compound & theory & remark & formation energy per atom [eV/atom] \\
\hline
a-Te$_{0.42}$Se$_{0.35}$Al$_{0.23}$ & ML-r2SCAN+D3 & a learned potential made the glass & -0.35 \\